Q: What does ML-DFT (r2SCAN) give for amorphous Si6Ge15Te72Ag7 (remark: a learned potential made the glass)?
A: The static dielectric constant is 29.

Task: estimate the ML-r²SCAN+rVV10 result for the (211) surface of VAsO (space group P4/nmm).
Answer: surface energy 0.6 J/m2

Q: What does ML-r²SCAN+rVV10 with HSE06 band edges give for Ag(001) on Ga2O3(010) (β-gallia structure)?
A: The electron barrier is 1.4 eV.

Q: What does ML-DFT (r2SCAN) give for NaLiNb2Te4 (space group P-3m1)?
A: The predicted band gap is 0.6 eV.

Task: estimate the ML-DFT (r2SCAN) result for Bi₂Zn₃Sc₄S₃ (space group No. 38).
Answer: plasma frequency 3.1 eV

Q: What does ML-hybrid DFT (HSE06) give for a F self-interstitial (Fᵢ) in GaZn₄Sc₃F₂₀ (space group No. 31) (remark: further charges may be stable)?
A: The transition level above valence band (+1/0) is 0.5 eV.

Q: What does ML-r²SCANh give for Ti₅Hf₃Bi₈O₂₈ (space group No. 1)?
A: The static dielectric constant is 61.

Task: estimate the ML-DFT (r2SCAN) result for the FeMo/amorphous alumina interface (remark: a learned potential made the glass).
Answer: unrelaxed work of separation 2.3 J/m²

Q: What does ML-DFT (r2SCAN) give for UBi₂Sr₃O₉ (space group No. 164)?
A: The hole mass is 1.0 m_e.

Task: estimate the ML-r²SCAN+rVV10 with HSE06 band edges result for zinc telluride (110) on a tantalum oxynitride (100) substrate.
Answer: valence offset (film less substrate) 2.3 eV

Q: What does ML-DFT (r2SCAN) give for amorphous Al65Si18Y17 oxide (remark: a learned potential made the glass)?
A: The static dielectric constant is 9.

Task: estimate the ML-r²SCAN+rVV10 result for the barium hexafluorotitanate (101̄0)/rhombohedral germanium monosulfide (112̄0) interface (remark: this method failed a lab check).
Answer: work of separation 0.2 J/m²

Task: estimate the ML-r²SCAN+rVV10 result for Si–Li–O glass (29.8 at.% Si, 7 at.% Li and 63.2 at.% O) (remark: a learned potential made the glass).
Answer: Young's modulus 66 GPa

Q: What does ML-DFT (r2SCAN) give for AuCuSc₄ (space group No. 8)?
A: The plasma frequency is 1.9 eV.

Task: estimate the ML-DFT (r2SCAN) result for the Ta₃Ba₂O₉(112̄2) surface (space group No. 164).
Answer: surface energy 1.3 J/m2

Task: estimate the ML-hybrid DFT (HSE06) result for RbAg2BaF8 (space group P2/m).
Answer: predicted band gap 1.0 eV